Surrogate-model predictions

With ML-r2SCAN+rVV10, we obtain for the N-terminated TaN(112̄1) (ε-TaN type)/CuPd(110) interface (remark: this method has passed no lab check, and failed one on pairs that react) an interfacial cleavage energy of 2.8 J/m². With ML-r2SCAN+rVV10, we obtain for P(010) (Cmce) on top of RuAl₂(001) (Fddd) a work of separation (WoS) of 1.47 J/m². Calculations on SrCO₃(100) (Pnma) on top of MgTiO₃(0001) (R3̄) with ML-r2SCAN+rVV10 yield a work of separation (WoS) of 1.15 J/m². With ML-r2SCAN+rVV10, we obtain for BaNbO₃(100) (Pm3̄m) on top of TeO₂(101) (P4₁2₁2) (remark: this method failed a lab check: work of separation) a work of separation (WoS) of 1.83 J/m². Calculations on Fe(110) (Im3̄m) on top of WN(0001) (P6̄m2) with ML-r2SCAN+rVV10 yield a work of separation (WoS) of 5.96 J/m². Calculations on MgPd(100) (Pm3̄m) on top of LaOBr(001) (P4/nmm) with ML-r2SCAN+rVV10 (remark: this method failed a lab check: work of separation) yield a work of separation (WoS) of 0.52 J/m². Calculations on LaMg₃(111) (Fm3̄m) on top of SrF₂(111) (Fm3̄m) with ML-r2SCAN+rVV10 (remark: this method failed a lab check: work of separation) yield a work of separation (WoS) of 0.54 J/m². Calculations on P63/mcm Sc5Ge3(0001) on P-3m1 La2O3(01-11) with ML-r2SCAN+rVV10 (remark: this method failed a lab check: work of separation) yield a work of separation (WoS) of 1.47 J/m². Calculations on Pnma SnS(100) on I4/mmm Ca4As2O(101) with ML-r2SCAN+rVV10 yield a work of separation (WoS) of 0.77 J/m². With ML-r2SCAN+rVV10, we obtain for P-421c Pd4S(100) on Pna21 MgGeN2(010) (remark: this method failed a lab check: work of separation) a work of separation (WoS) of 2.43 J/m². Calculations on Pm-3m ZrRu(110) on R-3m TlBiTe2(0001) with ML-r2SCAN+rVV10 (remark: this method failed a lab check: work of separation) yield a work of separation (WoS) of 1.64 J/m². Calculations on NbAu₂(101̄0) (P6/mmm) on top of HfSi₂(021) (Cmcm) with ML-r2SCAN+rVV10 yield a work of separation (WoS) of 3.63 J/m². With ML-r2SCAN+rVV10, we obtain for Ta₃AlC₂(0001) (P6₃/mmc) on top of Ta(110) (Im3̄m) a work of separation (WoS) of 5.65 J/m². Calculations on PdCoO₂(0001) (R3̄m) on top of ZnAs₂(100) (P2₁/c) with ML-r2SCAN+rVV10 (remark: this method failed a lab check: work of separation) yield a work of separation (WoS) of 2.58 J/m². With ML-r2SCAN+rVV10, we obtain for Au(111) (Fm3̄m) on top of Li₂O(111) (Fm3̄m) (remark: this method failed a lab check: work of separation) a work of separation (WoS) of 0.61 J/m². Calculations on the spinel-type ZnGa₂O₄(001)/Os(0001) interface with ML-r2SCAN+rVV10 (remark: this method failed a lab check: a work of adhesion's change between two substrates) yield an interfacial cleavage energy of 1.39 J/m².